Surrogate-model predictions (not calculations)

Q: What does ML-DFT-r2SCAN give for magnesium scandium sulfide (MgSc2S4) [P4122, tetragonal] (temp. 300 K)?
A: The four-phonon scattering as a percentage of all scattering of heat-carrying phonons is 4.5.

Task: estimate the ML-DFT-r2SCAN result for NdSbS3 [Pnma, orthorhombic] (temp. 300 K).
Answer: four-phonon scattering as a percentage of all scattering of heat-carrying phonons 11

Q: What does ML-DFT-r2SCAN give for LaIr4Ge3P9 [R3] (at 300 K)?
A: The four-phonon scattering as a percentage of all scattering of heat-carrying phonons is 3.1.

Q: What does ML-r2SCAN+U give for CrNi2(PO4)2 [P-1, triclinic] (temp. 300 K)?
A: The four-phonon scattering as a percentage of all scattering of heat-carrying phonons is 8.

Q: What does ML-r2SCAN+rVV10 give for Y3BS4F4 [Pmma, orthorhombic] (temp. 300 K)?
A: The four-phonon scattering as a percentage of all scattering of heat-carrying phonons is 7.

Q: What does ML-r2SCAN+U give for NiFe2(PO4)2 [P-1, triclinic] (temp. 300 K)?
A: The four-phonon scattering as a percentage of all scattering of heat-carrying phonons is 7.

Task: estimate the ML-DFT-r2SCAN result for HgAs2O6 [P-3m1, trigonal] (temp. 300 K).
Answer: four-phonon scattering as a percentage of all scattering of heat-carrying phonons 10

Task: estimate the ML-DFT-r2SCAN result for Ca2HfS4 [Cmmm, orthorhombic] (temp. 300 K).
Answer: four-phonon scattering as a percentage of all scattering of heat-carrying phonons 5.6

Task: estimate the ML-r2SCAN+rVV10 result for Ca21SiAs15 [C2/m, monoclinic] (temp. 300 K).
Answer: four-phonon scattering as a percentage of all scattering of heat-carrying phonons 8

Task: estimate the ML-DFT-r2SCAN result for Sr2Fe2OSe2F2 [I4/mmm, tetragonal] (temp. 300 K).
Answer: four-phonon scattering as a percentage of all scattering of heat-carrying phonons 16

Q: What does ML-DFT-r2SCAN give for GeC [R3c] (at 300 K)?
A: The four-phonon scattering as a percentage of all scattering of heat-carrying phonons is 2.6.

Q: What does ML-DFT-r2SCAN give for Ba3Nb6Ti4O26 [P-62m, hexagonal] (temp. 300 K)?
A: The four-phonon scattering as a percentage of all scattering of heat-carrying phonons is 11.

Task: estimate the ML-DFT-r2SCAN result for aluminate sodalite Sr4Al6O12S (temp. 300 K).
Answer: four-phonon scattering as a percentage of all scattering of heat-carrying phonons 19

Q: What does ML-DFT-r2SCAN give for KIn2AsS2 [I-4m2, tetragonal] (temp. 300 K)?
A: The four-phonon scattering as a percentage of all scattering of heat-carrying phonons is 22.

Task: estimate the ML-DFT-r2SCAN result for Tl6SeO6 [R-3] (at 300 K).
Answer: four-phonon scattering as a percentage of all scattering of heat-carrying phonons 21

Q: What does ML-r2SCAN+rVV10 give for TlC3ON3 [C2/c, monoclinic] (temp. 300 K)?
A: The four-phonon scattering as a percentage of all scattering of heat-carrying phonons is 24.

Task: estimate the ML-DFT-r2SCAN result for lanthanum oxyselenide (La2O2Se) [I4/mmm, tetragonal] (temp. 300 K).
Answer: four-phonon scattering as a percentage of all scattering of heat-carrying phonons 13

Q: What does ML-r2SCAN+U give for CaLaCrMoO6 [Pc, monoclinic] (temp. 300 K)?
A: The four-phonon scattering as a percentage of all scattering of heat-carrying phonons is 5.2.

Q: What does ML-DFT-r2SCAN give for BaZn(SeO4)2 [R-3] (at 300 K)?
A: The four-phonon scattering as a percentage of all scattering of heat-carrying phonons is 11.

Task: estimate the ML-DFT-r2SCAN result for In3IrO6 [R3, rhombohedral] (temp. 300 K).
Answer: four-phonon scattering as a percentage of all scattering of heat-carrying phonons 4.1

Q: What does ML-DFT-r2SCAN give for Li7Ga7Fe3Se18 [P212121, orthorhombic] (temp. 300 K)?
A: The four-phonon scattering as a percentage of all scattering of heat-carrying phonons is 11.

Q: What does ML-DFT-r2SCAN give for GeISe [Pmn21, orthorhombic] (temp. 300 K)?
A: The four-phonon scattering as a percentage of all scattering of heat-carrying phonons is 18.

Q: What does ML-r2SCAN+rVV10 give for Ba2InTlSe5 [Cmc21, orthorhombic] (temp. 300 K)?
A: The four-phonon scattering as a percentage of all scattering of heat-carrying phonons is 14.

Q: What does ML-DFT-r2SCAN give for Ag2ZnSiSe2S2 [Fmm2, orthorhombic] (temp. 300 K)?
A: The four-phonon scattering as a percentage of all scattering of heat-carrying phonons is 27.

Task: estimate the ML-DFT-r2SCAN result for zirconium nitride fluoride (ZrNF) [P2, monoclinic] (temp. 300 K).
Answer: four-phonon scattering as a percentage of all scattering of heat-carrying phonons 8

Task: estimate the ML-DFT-r2SCAN result for Zn3Ag2Br2F6 [P-1, triclinic] (temp. 300 K).
Answer: four-phonon scattering as a percentage of all scattering of heat-carrying phonons 23

Task: estimate the ML-DFT-r2SCAN result for ZnSrMgSi2O7 [Cmcm, orthorhombic] (temp. 300 K).
Answer: four-phonon scattering as a percentage of all scattering of heat-carrying phonons 15

Q: What does ML-DFT-r2SCAN give for BaGe7P12 [R-3, rhombohedral] (temp. 300 K)?
A: The four-phonon scattering as a percentage of all scattering of heat-carrying phonons is 9.

Q: What does ML-r2SCAN+U give for Cu3Si3Ni2Te2O17 [C2/m, monoclinic] (temp. 300 K)?
A: The four-phonon scattering as a percentage of all scattering of heat-carrying phonons is 9.

Q: What does ML-DFT-r2SCAN give for NdSeF [P2/m, monoclinic] (temp. 300 K)?
A: The four-phonon scattering as a percentage of all scattering of heat-carrying phonons is 9.

Task: estimate the ML-DFT-r2SCAN result for CuMg30FeO32 [P4/mmm, tetragonal] (temp. 300 K).
Answer: four-phonon scattering as a percentage of all scattering of heat-carrying phonons 4.3

Q: What does ML-DFT-r2SCAN give for CaBe2O3 [Immm, orthorhombic] (temp. 300 K)?
A: The four-phonon scattering as a percentage of all scattering of heat-carrying phonons is 10.